Estimates for ideal, clean interfaces

ML-estimated r²SCAN+rVV10 predicts that an orthorhombic PtSi(101)/orthorhombic BiF3(101) stack (remark: this method failed a lab check: work of separation) has a work of separation of 0.63 J/m^2.